A fitted model's guesses for materials that may not exist

## Ti<sub>3</sub>Al<sub>2</sub>Sn in Cmmm, (131) slab
ML-r2SCAN meta-GGA results
surface energy σ: 1.55 J/m2

## Hf<sub>5</sub>V<sub>9</sub>Te<sub>4</sub>Pd in Fm-3m, (310) slab
ML-r2SCAN+rVV10 results
surface energy σ: 1.80 J/m2

## Al<sub>2</sub>HfSe<sub>5</sub> in C2/m, (001) slab
ML-r2SCAN meta-GGA results
surface energy σ: 0.04 J/m2

## Yb<sub>2</sub>Zr<sub>2</sub>O<sub>7</sub> in Fd-3m, (111) slab
ML-r2SCAN meta-GGA results
surface energy σ: 1.19 J/m2

## Mn3B in Pnma, (100) surface
ML-r2SCAN meta-GGA results
surface energy σ: 2.45 J/m2

## Na<sub>3</sub>Ba<sub>3</sub>SbAs<sub>2</sub> in P-62m, (10-10) slab
ML-r2SCAN meta-GGA results
surface energy σ: 0.55 J/m2

## Sr<sub>3</sub>MgP in P4<sub>2</sub>/nmc, (101) slab
ML-r2SCAN meta-GGA results
surface energy σ: 0.51 J/m2

## C<sub>8</sub>H<sub>11</sub>N<sub>5</sub>O<sub>4</sub> in P-1, (001) slab
ML-r2SCAN+rVV10 results
surface energy σ: 0.18 J/m2

## LiTb2In5 in I4/mmm, (101) surface
ML-r2SCAN meta-GGA results
surface energy σ: 0.92 J/m2

## Rb<sub>2</sub>Mo<sub>3</sub>O<sub>8</sub>F<sub>4</sub> in C2, (010) slab
ML-r2SCAN meta-GGA results
surface energy σ: 0.17 J/m2

## RaScSeS<sub>2</sub> in P2<sub>1</sub>/c, (100) slab
ML-r2SCAN+rVV10 results
surface energy σ: 0.50 J/m2

## Cs<sub>4</sub>SCl<sub>2</sub> in Cmmm, (010) slab
ML-r2SCAN+rVV10 results
surface energy σ: 0.17 J/m2

## W<sub>7</sub>Zn<sub>5</sub> in Cmmm, (221) slab
ML-r2SCAN meta-GGA results
surface energy σ: 2.35 J/m2

## W<sub>4</sub>Al in I4/m, (120) slab
ML-r2SCAN meta-GGA results
surface energy σ: 3.33 J/m2

## Hf<sub>2</sub>PtGe<sub>4</sub> in Cmcm, (010) slab
ML-r2SCAN meta-GGA results
surface energy σ: 1.21 J/m2

## ScIr in Pm-3m, (310) slab
ML-r2SCAN meta-GGA results
surface energy σ: 2.33 J/m2